Machine-learning estimates, not calculations

We ran estimated HSE06 on an I atom occupying an O site beside C at a Hf site in polar orthorhombic HfO2 and found that its binding energy of the +6 complex is 2.34 eV.